Estimates, from a fitted model

# ML-estimated θ_D [K]; ML-estimated enthalpy of formation from the elements [eV/atom]
RuIn2 = 310, -0.15
CeRu0.5Rh0.5 = 170, -0.62
yttrium dichloride [P21/c] = 240, -2.3
As3Sc = 300, -0.67
NbReGe = 320, -0.34
NiRu3Pt = 390, 0.02
YLu2Ge2 = 280, -0.9
Dy4W4O11 = 400, -2.8
Re0.41Cr0.59 = 420, 0.02
Sc2Si9B36C = 980, -0.17
ScSi4CN18 = 430, -0.17
CsNi2Se3 = 160, -0.65
Yb2AlRu = 190, -0.47
Tb(RhB)2 = 320, -0.74
rubidium phosphide = 140, -0.34
BaCrAs2Ru = 260, -0.68
BaAg2SnS2Se2 = 170, -0.9
ZrAg9AsS6Se2 = 170, -0.38
Bi3Se3O2 = 170, -0.72
Sm2Ti2As2OF2 = 300, -2.6
Mo5Si0.84P2.16 = 450, -0.48
Li2Ti2Al2SbIr [P-4m2] = 390, -0.66
Si2Rh3 = 390, -0.80
Er4Si21Ni10 = 480, -0.54